At the ML-r2SCAN level, CaMg3Se4 (calcium magnesium selenide) (space group #164) shows a hole effective mass of 0.92 m_e.
According to ML-r2SCAN+U, Ca11Mo3O28Sc6Ti2 (space group #1) (at 300 K) has an isotopically pure lattice thermal conductivity of 5.1 W m⁻¹ K⁻¹.
According to ML-r2SCAN on a learned potential's paths, magnesium vacancy diffusion in Mg (space group #194) (path: the easiest) has an activation barrier for hopping of 0.39 eV.
According to ML-r2SCAN, lanthanum dissolved at low concentration in Al (space group #194) has an enthalpy of solution from the pure element of 0.24 eV.
At the ML-r2SCAN+rVV10 level, CoH12N8O2Si12 (space group #14) shows a ΔE_f of -0.75 eV/atom.
According to an ML model of a dielectric-dependent hybrid + SOC, the β-Al0.25In0.25Ga1.5O3/β-Al0.75In0.5Ga0.75O3 heterojunction (substrate: β-Al0.5In0.25Ga1.25O3(−201)) (remark: this method failed a lab check) has a conduction band offset ΔE_c (positive if lower in β-Al0.25In0.25Ga1.5O3) of 0.13 eV.
According to ML-r2SCAN with HSE06's shift, non-crystalline As20In23S30Se27 (remark: a learned potential made the glass; this method failed a lab check) has an estimated optical band gap (Tauc) of 1.63 eV.
At the ML-r2SCAN level, Zr2Ba3Tl intermetallic (space group #166) shows a plasma frequency ω_p of 2.32 eV.
According to ML-r2SCAN, Ge2HfN4 (space group #91) has an electron band mass of 0.275 m_e.
At the ML-r2SCAN level, non-crystalline Ge11Se53Te36 (remark: a learned potential made the glass) shows a static dielectric constant ε_0 of 16.8.
According to ML-HSE06, CaIr2Cu2 intermetallic (space group #70) has an estimated E_g of 0.00 eV.
According to ML-r2SCAN+D4, As2BiK4Mg4Sb (space group #67) has a Tr(κ_L)/3 of the isotopically pure material at 300 K (BTE, r2SCAN functional) of 1.84 W m⁻¹ K⁻¹.
At the ML-HSE06 level, the (11-2) surface plane of K3CoO3 (potassium cobalt oxide) (space group #2) (from the bulk band edges) shows an ionization energy of 3.93 eV.
According to ML-r2SCAN, the (100) surface of IrPtZn2 (space group P4/mmm) has a work function of 4.41 eV.
According to ML-r2SCAN+rVV10 with HSE06 band edges, PrOI (001) (P4/nmm)/Ta3N5 (001) (Cmcm) (remark: 4f levels left out) has a valence band offset ΔE_v (positive if lower in Ta3N5) of -2.06 eV.
At the ML-r2SCAN+U level, Co2O12PSr4V (space group #2) shows a bulk modulus of 138 GPa.